{"formula": "ordered Ti1.5Zr0.5N (011)", "sg": "Pm", "xc": "ML-r²SCAN", "surface energy [J/m2]": 2.4}
{"formula": "KSn4(PO4)3", "sg": "R3c", "xc": "ML-r²SCAN", "hole mass [m_e]": 6}
{"formula": "Ba2TiTa2WO12", "sg": "P3", "xc": "ML-HSE", "remark": "without LO-TO splitting", "highest zone-center phonon frequency [cm-1]": 864}
{"formula": "bilayer Sr2CoO2Cl2", "xc": "ML-r2SCAN+rVV10", "remark": "this method failed a lab check", "work of separation [J/m²]": 0.37}
{"formula": "Si(110)–TiZn2 interface, with interfacial W", "xc": "ML-r2SCAN with HSE06 band edges", "remark": "this method failed a lab check", "electron barrier [eV]": 0.4}
{"formula": "Cu23BeAl8", "sg": "Fm-3m", "xc": "ML-r²SCAN", "formation energy [eV/atom]": -0.2}
{"formula": "a-Zn0.59W0.41O1.82", "xc": "ML-r2SCAN+rVV10", "remark": "a learned potential made the glass", "Young's modulus [GPa]": 54}
{"formula": "Co with Sb in solid solution (900 K)", "xc": "ML-r²SCAN", "free energy of segregation to grain boundaries [eV]": -0.7}
{"formula": "Sc2GeSi2", "sg": "P4/mbm", "xc": "ML-r²SCAN", "bulk modulus [GPa]": 96}
{"formula": "TiPt2O (114)", "sg": "I4/mmm", "xc": "ML-r2SCAN+rVV10", "work function [eV]": 4.8}
{"formula": "Co4TeF6", "sg": "P63mc", "xc": "ML-r2SCAN+rVV10", "remark": "without LO-TO splitting", "highest zone-center phonon frequency [cm-1]": 449}
{"formula": "monolayer ZrS3 on Au(100)", "xc": "ML-r2SCAN+rVV10", "unrelaxed work of separation [J/m²]": 0.6}
{"formula": "La2Rh3FeSb4", "sg": "P-4m2", "xc": "ML-r²SCAN", "formation energy [eV/atom]": -0.8}
{"formula": "amorphous Ir36Hf34Si30 oxynitride with 25% N", "xc": "ML-r2SCAN+rVV10", "remark": "a learned potential made the glass", "Young's modulus [GPa]": 122}
{"formula": "Co4PdGa2Al3", "sg": "P4/mmm", "case": "neutral Ga vacancy defect, Ga-rich", "xc": "ML-r²SCAN", "formation energy [eV]": 1.5}
{"formula": "Li8Ca4Sn3I12Cl10", "sg": "Ama2", "case": "(010) surface", "xc": "ML-r2SCAN+rVV10", "surface energy [J/m2]": 0.2}